cubic YH2 (111) grown on cubic TiC (100) by ML-r2SCAN+rVV10 (remark: this method failed a lab check) → work of separation 2.0 J/m²
tetragonal MgF2 (110) grown on cubic CoGa (111), fit 2 by ML-r2SCAN+rVV10 (remark: this method failed a lab check) → work of separation 0.7 J/m²
ilmenite-type CaSnO3 (0001) grown on tetragonal Cu2HgSiTe4 (110), fit 3 by ML-r2SCAN+rVV10 (remark: this method failed a lab check) → work of separation 0.5 J/m²
tetragonal TaMoN (001) grown on monoclinic Nb2Se (001) by ML-r2SCAN+rVV10 (remark: this method failed a lab check) → work of separation 1.3 J/m²
I-42d MgSiAs2(110) on P-43m Cu3TaS4(110) by ML-r2SCAN+rVV10 (remark: this method failed a lab check) → work of separation 0.9 J/m²
Pnma NaMgF3(001) on P21/c Ba3As14(010) by ML-r2SCAN+rVV10 (remark: this method failed a lab check) → work of separation 0.4 J/m²
C2/m NbAs2(20-1) on Fd-3m LaRu2(111), fit 2 by ML-r2SCAN+rVV10 (remark: this method failed a lab check) → work of separation 2.6 J/m²
cubic La2Hf2O7 (110) grown on hexagonal GaN (0001)A by ML-r2SCAN+rVV10 (remark: this method failed a lab check) → work of separation 1.6 J/m²
SiC (110) (F-43m) grown on tetragonal SnO2 (100) by ML-r2SCAN+rVV10 (remark: this method failed a lab check) → work of separation 3.1 J/m²
Pnma Ni2Si(001) on Fd-3m La2Zr2O7(110) by ML-r2SCAN+rVV10 (remark: this method failed a lab check) → work of separation 1.2 J/m²
rhombohedral RbHoS2 (10-14) grown on GaSe (0001) (P6_3/mmc) by ML-r2SCAN+rVV10 (remark: this method failed a lab check) → work of separation 0.3 J/m²
chalcopyrite AgAlTe2 (101) grown on orthorhombic PbZrO3 (100) by ML-r2SCAN+rVV10 (remark: this method failed a lab check) → work of separation 0.7 J/m²
cubic ZrB12 (100) grown on orthorhombic ZnSb (010) by ML-r2SCAN+rVV10 (remark: this method failed a lab check) → work of separation 1.4 J/m²
hexagonal NbSi2 (0001) grown on hexagonal Mg (0001), fit 2 by ML-r2SCAN+rVV10 (remark: this method failed a lab check) → work of separation 2.1 J/m²
P-6m2 WN(10-12) on Fd-3m Si(111), fit 3 by ML-r2SCAN+rVV10 (remark: this method failed a lab check) → work of separation 3.8 J/m²
monoclinic TiS3 (10-1) grown on SnSe (100) (Pnma) by ML-r2SCAN+rVV10 (remark: this method failed a lab check) → work of separation 0.4 J/m²
orthorhombic BaCO3 (100) grown on cubic Si (100), fit 2 by ML-r2SCAN+rVV10 (remark: this method failed a lab check) → work of separation 0.9 J/m²
cubic LuMg (100) grown on fcc Cu (110), fit 4 by ML-r2SCAN+rVV10 (remark: this method failed a lab check) → work of separation 3.2 J/m²
tetragonal MoSi2 (001) grown on orthorhombic Sr2Si (100) by ML-r2SCAN+rVV10 (remark: this method failed a lab check) → work of separation 1.4 J/m²
M'-GdTaO4 (010) grown on rhombohedral LaAlO3 (11-20), fit 2 by ML-r2SCAN+rVV10 (remark: this method failed a lab check) → work of separation 1.6 J/m²
Fm-3m Ni(100) on P6/mmm YGa2(10-11) by ML-r2SCAN+rVV10 (remark: this method failed a lab check) → work of separation 3.6 J/m²
cubic KCl (100) grown on orthorhombic W2C (010) by ML-r2SCAN+rVV10 (remark: this method failed a lab check) → work of separation 0.8 J/m²
monoclinic Pt6Si5 (001) grown on orthorhombic NbB (010) by ML-r2SCAN+rVV10 (remark: this method failed a lab check) → work of separation 4.7 J/m²
cubic Rb2S (111) grown on orthorhombic ScAlN2 (100) [wurtzite (11-20)] by ML-r2SCAN+rVV10 (remark: this method failed a lab check) → work of separation 0.6 J/m²